Task: estimate the ML-r²SCAN+rVV10 result for Mo2O9Th2 (#1).
Answer: predicted band gap 0.44 eV